Rough figures, taken from calculations and perturbed at random.

For a Σ = 5 (210) coincidence-site-lattice boundary in Cu with O occupying interstitial void 2 in a 2-fold cell, we find the approximate r2SCAN (Ansatz, on a learned potential's structure, mesh ang: 48) segregation energy per defect to be -1.3 eV.
The approximate DFT-HSE06 value of the highest TS energy among impurity hops for vacancy-assisted diffusion of substitutional Zr on La sites in hexagonal lanthanum oxide (charge state -2) is about 1.96 eV.
Entry for the interface of MgSe1−xTex (x = 0.25) with ZnxCd1−xTe (x = 0.9375), pseudomorphic on ZnTe(001): approximate HSE06 + SOC valence band discontinuity ΔEv (positive if higher in the first layer) = about -1.19 eV.
The binding energy of the complex (neutral defects, positive if bound) obtained with approximate DFT-HSE06 for a Sr–Cu defect pair (Sr(Hf)–Cu(i)) in m-hafnium oxide (remark: the host may rearrange around Sr_Hf(0)) is 6.07 eV.
